# Properties predicted by machine learning (not simulated directly)

| crystal | space group | functional | remark | result |
|---|---|---|---|---|
| ML tin monoxide/gold(100) | - | ML-r²SCAN+rVV10 | - | unrelaxed work of separation 1.31 J/m² |
| ThPd₂Sr₄S₈ | #4 | ML-HSE | - | estimated band gap 1.90 eV |
| Pb5Cu4Al | P4/mmm | ML-r²SCAN | - | estimated band gap 0.00 eV |
| silver zinc tin sulfide (001)/InGaN₂(010) [wurtzite (10-10)] junction | - | ML-r²SCAN+rVV10 | this method failed a lab check | work of separation 1.18 J/m² |
| indium(101) on an andalusite-structured Al₂SiO₅(101) substrate | - | ML-r²SCAN+rVV10 with HSE06 band edges | - | electron barrier 2.44 eV |
| cubic strontium zirconate (110)/PbTi₃O₇(100) junction | - | ML-r²SCAN+rVV10 | this method failed a lab check | work of separation 1.22 J/m² |
| MoP₂F₅ | #71 | ML-r²SCAN+U+rVV10 | - | bulk modulus 26.0 GPa |
| amorphous Al₁₆.₈Zr₉.₄Ca₉Si₃.₉O₆₀.₉ | - | ML-r²SCAN+rVV10 | a learned potential made the glass | Young's modulus 107 GPa |